Estimated by a model fitted to DFT

polar orthorhombic HfO2, Hf on O's site next to interstitial O
functional: ML-HSE06
remark: shallow levels aren't counted
-3/-4 thermodynamic level (from VBM): 5.54 eV